crystal & method & equilibrium interface separation deq [Å] \\
\hline
rock salt-structured lithium fluoride (001) covered by Cu₃Au(111) & ML-r²SCAN+rVV10 & 2.8 \\
Zr-ended aluminium diboride-structured zirconium diboride (0001) covered by copper(111) & ML-r²SCAN+rVV10 & 2.4 \\
Al3Sc(111) on WB(112) (α-MoB structure) & ML-r²SCAN+rVV10 & 1.8 \\
rock salt-structured potassium bromide (001) covered by sodium(110) & ML-r²SCAN+rVV10 & 3.4 \\
anti-CdI2-structured diniobium carbide (011̄1) covered by CuZn(110) & ML-r²SCAN+rVV10 & 2.1 \\
Y(0001) on ZnF2(110) (rutile structure) & ML-r²SCAN+rVV10 & 1.3 \\
orthorhombic perovskite-structured strontium stannate (001) covered by niobium(110) & ML-r²SCAN+rVV10 & 1.1 \\
B-ended rhenium diboride-structured rhenium diboride (0001) covered by molybdenum(110) & ML-r²SCAN+rVV10 & 1.7 \\